Estimates, from a fitted model

Table. ML-estimated forbidden gap [eV].
AlSb2ClO4 = 3.39
BaSb2Te4 = 0.49
Na2W0.2Mo0.8O6H4 = 4.33
Ba2Sb7Br0.5Cl0.5 = 0.82
Cd2Sc2GeSe7 = 1.72
SnNi2BaS4 = 1.01
GdSI = 3.56
Ba2Te0.97Se0.03O = 2.90
Zn0.49Mg0.51Se = 3.37
Mo3Cl4O20 = 3.99
Mg0.45Ni0.55SiN2 = 2.94
Sr0.35Hg0.65Se = 1.62
MgLi2Ge = 0.88
Mg0.95Zn0.05O (Fm-3m) = 7.36
Dy0.2Er1.8CrS4 = 1.25
Mn0.42Zn0.58GeO2 = 2.56